Rough figures, taken from calculations and perturbed at random

When tin at a hafnium site paired with zirconium replacing a hafnium atom in monoclinic HfO2 (space group P21/c) is calculated with approximate HSE06, the charge-neutral pair binding energy is 0.4 eV.

When the Si-on-Hf substitution directly beside the O interstitial in Hf0.5Zr0.5O2 in hafnia's polar orthorhombic form, with Hf and Zr in alternate (001) planes is calculated with approximate HSE06, the binding energy, neutral complex from neutral partners is 0.59 eV.